Estimates, from a fitted model

Nominal ML-estimated modulus of elasticity of Ti3Fe: 150 GPa